intermetallic Rh2Pt9Zn (space group P4/mmm)
functional: ML-DFT (r2SCAN)
E_form (SOC): -0.13 eV/atom

Li2Al2TeSe3 (space group C2)
functional: ML-r²SCAN+rVV10
E_form (SOC): -1.14 eV/atom

Ho5Np2O12 (holmium neptunium oxide) (space group C2/m)
functional: ML-DFT (r2SCAN)
E_form (SOC): -3.77 eV/atom

SnPtS3 (tin platinum sulfide) (space group P21/m)
functional: ML-r²SCAN+rVV10
E_form (SOC): -0.42 eV/atom

Ba2Nb2Ni2Bi6Pt5 (space group I4/mmm)
functional: ML-DFT (r2SCAN)
E_form (SOC): -0.43 eV/atom

PtTiO4 (platinum titanium oxide) (space group I41md)
functional: ML-DFT (r2SCAN)
E_form (SOC): -1.99 eV/atom

AuCuSbTe3 (space group P2221)
functional: ML-r²SCAN+rVV10
E_form (SOC): -0.04 eV/atom

Sc4Co7Zn6 (space group Im-3m)
functional: ML-DFT (r2SCAN)
E_form (SOC): -0.17 eV/atom